Estimated by a model fitted to DFT

crystal, case, theory, energy gain upon Ag_W(-1) + Ni_i(+1) → Ag_W–Ni_i(0) [eV]
bulk 2H-WSe2, Ag on W's site next to interstitial Ni, ML-HSE06, 0.9